{"formula": "H7 Mg2 Nd1", "sg": "P4_12_12", "xc": "ML-DFT-r2SCAN", "polaron effective mass mp* (holes) [m_e]": 1.54}
{"formula": "Rb2CdSb(SH)S3", "sg": "P-1", "xc": "ML-r2SCAN+rVV10 and r2SCAN", "polaron effective mass mp* (holes) [m_e]": 6.7}
{"formula": "Al1 Cu1 Se3 Zn1", "sg": "Cm", "xc": "ML-DFT-r2SCAN", "polaron effective mass mp* (holes) [m_e]": 0.89}
{"formula": "MgCN2 (magnesium cyanamide)", "sg": "Pna2_1", "xc": "ML-DFT-r2SCAN", "polaron effective mass mp* (holes) [m_e]": 5.1}